These calculated values have been blurred a little, so none is exact.

In this work, the complex binding energy for neutral pair from neutral constituents (positive if bound) for a defect pair of a W-for-In substitution and the O self-interstitial in bixbyite In₂O₃ (Ia3̄, No. 206) at the approximate HSE06 level is about 3.68 eV.
In approximate HSE06, the complex binding energy for neutral pair from neutral constituents (positive if bound) associated with a defect pair of a Mg-for-Hf substitution and a H interstitial defect in ferroelectric orthorhombic HfO₂ (remark: the host may rearrange around Mg_Hf(0)) is 5.1 eV.
For the complex binding energy for neutral pair from neutral constituents (positive if bound) for a defect pair of a Si-for-Y substitution and an Y vacancy defect in cubic O₃Y₂ (remark: the host may rearrange around Si_Y–v_Y(0)), the approximate HSE06 value is 4.54 eV.
System: a defect pair of a Mg-for-Al substitution and a H interstitial defect in sapphire (Al₂O₃); functional: approximate HSE06; complex binding energy for neutral pair from neutral constituents (positive if bound): 6.22 eV.
Turning to a defect pair of a Cd-for-Ga substitution and a N vacancy defect in wurtzite GaN, the approximate HSE06 complex binding energy for neutral pair from neutral constituents (positive if bound) amounts to about 4.3 eV.
The approximate HSE06 result for the complex binding energy for neutral pair from neutral constituents (positive if bound) of a defect pair of a Si-for-Al substitution and a H interstitial defect in alpha-Al₂O₃ (R3̄c, No. 167) is about 3.58 eV.
Entry for a defect pair of an As-on-B antisite and a B vacancy defect in c-AsB: approximate HSE06 complex binding energy for neutral pair from neutral constituents (positive if bound) = about 2.3 eV.
In approximate HSE06, the complex binding energy for neutral pair from neutral constituents (positive if bound) associated with Al on Si's site next to interstitial Si in diamond cubic Si (Fd-3m) (remark: Al_Si–Si_i(+1) has rearranged away from the named sites) is 2.13 eV.
For a system consisting of a defect pair of a Nb-for-Hf substitution and a Zr-for-Hf substitution in monoclinic HfO₂, the approximate HSE06 complex binding energy for neutral pair from neutral constituents (positive if bound) is about 0.17 eV.
As for a defect pair of an Al-for-Ge substitution and an Al-for-Ge substitution in alpha-quartz GeO₂ (P3₁21, No. 152) (remark: the host may rearrange around Al_Ge–Al_Ge(0)), the complex binding energy for neutral pair from neutral constituents (positive if bound) with approximate HSE06 comes out at 0.53 eV.
If approximate HSE06 is used for a defect pair of a Si-for-Ge substitution and an Y-for-Ge substitution in hexagonal GeO₂ (remark: Si_Ge–Y_Ge can rearrange into a lower defect; Y_Ge can rearrange into a lower defect), the resulting complex binding energy for neutral pair from neutral constituents (positive if bound) is -0.32 eV.
Based on approximate HSE06, the complex binding energy for neutral pair from neutral constituents (positive if bound) for Be on Ga's site next to interstitial Li in wurtzite GaN (P63mc) is estimated at about 3.2 eV.
Within approximate HSE06, the complex binding energy for neutral pair from neutral constituents (positive if bound) for a defect pair of a B-for-Al substitution and a Ge-for-Al substitution in 2H-AlN comes to about 0.4 eV.
The approximate HSE06 functional places the complex binding energy for neutral pair from neutral constituents (positive if bound) for C on N's site next to S on N's site in wurtzite AlN (P63mc) at about 4.1 eV.
